Machine-learning estimates, not calculations

ZnSe (100)/CaCd<sub>2</sub>Sb<sub>2</sub> (0001) stack / ML-estimated r2SCAN+rVV10 / work of separation 0.67 J/m²
HgIn (10-14)/HfB<sub>2</sub> (0001) stack / ML-estimated r2SCAN+rVV10 / work of separation 2.98 J/m²
YIr<sub>2</sub> (111)/Pt (100) stack / ML-estimated r2SCAN+rVV10 / work of separation 4.94 J/m²
Cu2ZnGeS4(103) [I-42m] covered by MgWO4(110) [P2/c] / ML-estimated r2SCAN+rVV10 / work of separation 0.54 J/m²
WC (10-10)/NbBO<sub>4</sub> (110) stack / ML-estimated r2SCAN+rVV10 (remark: this method failed a lab check: work of separation) / work of separation 1.31 J/m²
ZrS (001)/LaMg<sub>3</sub> (100) stack / ML-estimated r2SCAN+rVV10 / work of separation 1.22 J/m²
VH<sub>2</sub> (111)/Ta<sub>2</sub>Si (211) stack / ML-estimated r2SCAN+rVV10 / work of separation 3.19 J/m²
CuAlSe<sub>2</sub> (101)/Sr<sub>2</sub>TiO<sub>4</sub> (110) stack / ML-estimated r2SCAN+rVV10 / work of separation 1.48 J/m²
Cmcm CaAg(001) on I4/mmm Y2BiO2(101) / ML-estimated r2SCAN+rVV10 / work of separation 1.4 J/m²
Ag<sub>2</sub>F (01-11)/CuAu (001) stack / ML-estimated r2SCAN+rVV10 / work of separation 2.31 J/m²
orthorhombic perovskite-type SrSnO<sub>3</sub> (001) with a Zn (0001) overlayer / ML-estimated r2SCAN+rVV10 (remark: this method failed a lab check: a work of adhesion's change between two substrates) / work of separation 1.21 J/m²
Zr<sub>9</sub>S<sub>2</sub> (001)/MnGa (001) stack / ML-estimated r2SCAN+rVV10 / work of separation 3.4 J/m²
Mg (0001)/NaBiO<sub>3</sub> (0001) stack / ML-estimated r2SCAN+rVV10 (remark: this method failed a lab check: work of separation) / work of separation 6.16 J/m²
I4/m Nb5Te4(110) on P-3m1 HfSe2(0001) / ML-estimated r2SCAN+rVV10 (remark: this method failed a lab check: work of separation) / work of separation 0.34 J/m²
Ti<sub>6</sub>Ge<sub>5</sub> (010)/LaMg (100) stack / ML-estimated r2SCAN+rVV10 / work of separation 2.42 J/m²
Fm-3m Ca(100) on I4/mmm OsAl2(110) / ML-estimated r2SCAN+rVV10 (remark: this method failed a lab check: work of separation) / work of separation 2.23 J/m²
Na(110) on IrSi(011) (MnP structure) / ML-estimated r2SCAN+rVV10 (remark: this method has passed no lab check, and failed one on pairs that react) / work of separation 1.64 J/m²
P6/mmm BaAg5(10-10) on P3121 Te(10-10) / ML-estimated r2SCAN+rVV10 (remark: this method failed a lab check: work of separation) / work of separation 1.58 J/m²
Cmcm ScGe2(010) on I4/m Ba2CaWO6(001) / ML-estimated r2SCAN+rVV10 (remark: this method failed a lab check: work of separation) / work of separation 1.54 J/m²
Ru<sub>5</sub>Si<sub>3</sub> (010)/MgAs<sub>4</sub> (101) stack / ML-estimated r2SCAN+rVV10 (remark: this method failed a lab check: work of separation) / work of separation 1.79 J/m²
LiPb (01-12)/Au (111) stack / ML-estimated r2SCAN+rVV10 / work of separation 1.63 J/m²
P63/mmc Zn(0001) on I41md NbP(001) / ML-estimated r2SCAN+rVV10 / work of separation 3.15 J/m²
ZrTe<sub>2</sub> (0001)/hexagonal La (0001) stack / ML-estimated r2SCAN+rVV10 / work of separation 1.89 J/m²
Zr<sub>5</sub>Al<sub>3</sub>C (0001)/Sb<sub>2</sub>Te<sub>2</sub>Se (0001) stack / ML-estimated r2SCAN+rVV10 (remark: this method failed a lab check: work of separation) / work of separation 2.08 J/m²
B-terminated aluminium diboride-type YB<sub>2</sub> (0001) with a RuAl (110) overlayer / ML-estimated r2SCAN+rVV10 (remark: this method has passed no lab check, and failed one on pairs that react) / work of separation 5.54 J/m²
Nb<sub>2</sub>C (100)/Ba<sub>2</sub>CaWO<sub>6</sub> (001) stack / ML-estimated r2SCAN+rVV10 (remark: this method failed a lab check: work of separation) / work of separation 2.08 J/m²
CaBr<sub>2</sub> (110)/CsICl<sub>2</sub> (11-20) stack / ML-estimated r2SCAN+rVV10 / work of separation 0.32 J/m²
BaZnO<sub>2</sub> (01-12)/Sr<sub>3</sub>As<sub>4</sub> (110) stack / ML-estimated r2SCAN+rVV10 / work of separation 1.23 J/m²
CuAl<sub>2</sub> (101)/MgPd (100) stack / ML-estimated r2SCAN+rVV10 / work of separation 3.54 J/m²
BaHCl (001)/InP (100) stack / ML-estimated r2SCAN+rVV10 / work of separation 0.52 J/m²
NdPt<sub>2</sub> (110)/LaPt<sub>2</sub> (100) stack / ML-estimated r2SCAN+rVV10 / work of separation 3.24 J/m²
BaPd (010)/Na (100) stack / ML-estimated r2SCAN+rVV10 / work of separation 0.45 J/m²